Machine-learning estimates, not calculations

Within ML-estimated r2SCAN+rVV10, a Hf (0001)/V-terminated VB2 (0001) stack (remark: this method has passed no lab check, and failed one on pairs that react) is found to have an ideal work of separation of 4.72 J m⁻².